# A fitted model's guesses for real and hypothetical materials (not first-principles results)

At the ML-r²SCAN level, Sc4In2Fe9Cu8Pd12 in C2/m shows a percentage of solar radiation absorbed by an opaque slab of 37.5 %. At the ML-r²SCAN level, Ca3Si2Pd2 in C2/m shows a percentage of solar radiation absorbed by an opaque slab of 48.3 %. According to ML-r²SCAN, HfAu5Zn4 in P4/mmm has a percentage of solar radiation absorbed by an opaque slab of 24.6 %. At the ML-r²SCAN level, La3Pd4Co13 in Pm-3n shows a percentage of solar radiation absorbed by an opaque slab of 40.0 %.